Machine-learning estimates, not calculations

| compound | symmetry | case | theory | remark | result |
|---|---|---|---|---|---|
| 2H-MoS2 | - | complex of Ga on the S site and the S vacancy | ML-predicted HSE06 | - | binding energy of the pair in charge state 0 0.78 eV |
| diamond-cubic Ge | Fd-3m | complex of a K_i interstitial and a manganese interstitial | estimated HSE06 | shallow levels aren't counted | transition level above valence band (+1/0) 0.7 eV |
| polar orthorhombic HfO2 | - | nearest-neighbor pair of P substituting for Hf and N in place of one O atom | estimated HSE06 | shallow levels aren't counted | location of ε(+6/+4) above the valence band edge 0.94 eV |
| CuAu-I ordered InGaAs2 | P-4m2 | 1NN complex of the As monovacancy with the As vacancy, an ordered alloy | ML-predicted HSE06 | shallow levels aren't counted | +1/0 thermodynamic level (from VBM) 0.55 eV |